formula	space group	method	ΔE to next CB [eV]
C8H11Sr3O4	R3	ML-r²SCAN+rVV10	0.14
C9H12AlBrO4	No. 4	ML-r²SCAN+rVV10	0.01
GaAlTeO6	No. 102	ML-r²SCAN+U	1.85
Mg5Te4Se	No. 71	ML-r²SCAN+rVV10	0.49
Ca4Li3Sb2S7	No. 12	ML-r²SCAN+rVV10	1.18
Fe10F14O4	C2	ML-r²SCAN+rVV10	0.12
Bi6Ni2Ta6Sr2O29	No. 71	ML-DFT (r2SCAN)	0.22
La(SH)3	P63/m	ML-DFT (r2SCAN)	0.18
Sr3S2Cl2	No. 12	ML-r²SCAN+rVV10	0.64
Rb2ScGe4O10F	P21/m	ML-DFT (r2SCAN)	0.86
Nb3Rb9Te8Se4	No. 1	ML-DFT (r2SCAN)	0.06
C6H5CoOS	P212121	ML-r²SCAN+rVV10	0.00
BiVHf2Cs10O6	No. 11	ML-r²SCAN+rVV10	0.21
B9H9CrTbO7	No. 9	ML-r²SCAN+rVV10	0.04
Li2KAsSe4	No. 121	ML-r²SCAN+rVV10	2.75
Sc2InClO8	No. 65	ML-DFT (r2SCAN)	1.64